Predictions of a model fitted to DFT for possibly hypothetical materials (not first-principles results).

Calculations on a (111)-oriented MnIrB surface [#69] with ML-r²SCAN yield a specific surface energy of 2.2 J m⁻².